Compound; Symmetry; Method; Ideal solar cell efficiency for a 0.5 μm thick absorber with direct absorption only [%]
monoclinic CaO6Sr2W; C2/m; ML-r2SCAN shifted to the HSE06 gap; 0.0
orthorhombic BiMg2S5Tl; Cmc21; ML-r2SCAN+rVV10 shifted to the HSE06 gap; 17.4
orthorhombic Ga2GeO4; Ama2; ML-r2SCAN shifted to the HSE06 gap; 0.0
rhombohedral CdCrO12P3Ti; R3c; ML-r2SCAN+U shifted to the HSE06 gap; 0.1
trigonal Ga3O7V; P-3m1; ML-r2SCAN shifted to the HSE06 gap; 0.0
In4H4SeS3; Cm; ML-r2SCAN+rVV10 shifted to the HSE06 gap; 11.8
trigonal B8CsF2NaO12; P321; ML-r2SCAN shifted to the HSE06 gap; 0.0
tetragonal Al2SSn; I-42d; ML-r2SCAN shifted to the HSE06 gap; 18.1
orthorhombic FInTe; Pnnm; ML-r2SCAN+rVV10 shifted to the HSE06 gap; 14.0
monoclinic O2Rb2S2U; C2/m; ML-r2SCAN shifted to the HSE06 gap + SOC; 11.9
rhombohedral Cr2In3LaO9; R3; ML-r2SCAN+U shifted to the HSE06 gap; 0.3
Li3LaAs2; R-3m; ML-r2SCAN shifted to the HSE06 gap; 16.8
Sr6Yb2As2Te5; R-3m; ML-r2SCAN+rVV10 shifted to the HSE06 gap; 25.3
Rb2AgPSe4; Fddd; ML-r2SCAN+rVV10 shifted to the HSE06 gap; 9.4
cubic GeIrNb; F-43m; ML-r2SCAN shifted to the HSE06 gap + SOC; 12.8
Tl(NH3)F3; Aem2; ML-r2SCAN+rVV10 shifted to the HSE06 gap; 0.0
orthorhombic F3OY; Cmcm; ML-r2SCAN+rVV10 shifted to the HSE06 gap; 0.0
triclinic NSe2; P1; ML-r2SCAN+rVV10 shifted to the HSE06 gap; 24.6
triclinic C24H34N2O2Ge2; P-1; ML-r2SCAN+rVV10 shifted to the HSE06 gap; 0.1
monoclinic BrGe4H10NO; P21/c; ML-r2SCAN+rVV10 shifted to the HSE06 gap; 0.0
orthorhombic CrF7InZr; Pnna; ML-r2SCAN+U shifted to the HSE06 gap; 0.1
MgZr3O4N2; P1; ML-r2SCAN shifted to the HSE06 gap + SOC; 0.3
monoclinic Cu3F4N4O12Rb2; C2/c; ML-r2SCAN shifted to the HSE06 gap; 0.2
triclinic Mg3O24P6ScTa2; P1; ML-r2SCAN+U shifted to the HSE06 gap; 14.9